Estimates, from a fitted model

Columns: ML-estimated bandgap [eV]; ML-estimated heat of formation [eV per atom]; ML-estimated highest zone-centre phonon frequency [cm⁻¹]; ML-estimated dielectric constant; ML-estimated modulus of compression [gigapascals]
Rb6Co4Sn3Si2O17 | 2.7, -2.0, 870, 8.3, 71
Zn<sub>0.91</sub>Cd<sub>0.09</sub>Te | 2.2, -0.59, 190, 10.1, 49.2
La<sub>2</sub>O<sub>5</sub>Te<sub>2</sub>Ti<sub>2</sub> | 0.65, -3.0, 630, 35.2, 63
Ag<sub>0.98</sub>Cu<sub>0.02</sub>I | 2.8, -0.31, 130, 6.9, 24.3
BrO<sub>8</sub>Se<sub>3</sub>Sr<sub>3</sub> | 4.3, -2.1, 790, 9.3, 48.7
K5CoGa3Se8 | 2.0, -1.1, 290, 8.5, 25.0
Ga<sub>0.796</sub>In<sub>0.204</sub>As<sub>0.11</sub>Sb<sub>0.89</sub> | 0.54, -0.21, 240, 16.2, 57
ClSbSe | 2.0, -0.56, 260, 48.7, 25.5
CaO<sub>3</sub>P | 6.6, -3.0, 1100, 8.4, 76
SnZnCu<sub>1.7</sub>Ag<sub>0.3</sub>S<sub>4</sub> | 1.5, -0.58, 360, 10.6, 68
Ga0.84Sb1.16S0.3 | 0.62, -0.32, 300, 17.9, 48.0
Cs0.8Fe1.6Se1.8Te0.2 | 0.69, -0.75, 310, 10.9, 21.8
La<sub>2</sub>LiNbO<sub>6</sub> | 4.0, -3.3, 750, 28.7, 99
Cl<sub>9</sub>K<sub>5</sub>S<sub>4</sub>V<sub>2</sub> | 1.8, -1.6, 510, 6.8, 16.6
BaMn<sub>2</sub>As<sub>0.1</sub>Sb<sub>1.9</sub> | 0.41, -0.63, 210, 23.8, 37.9
Ho<sub>2</sub>S<sub>7</sub>Zr<sub>2</sub> | 1.6, -2.0, 380, 32.7, 82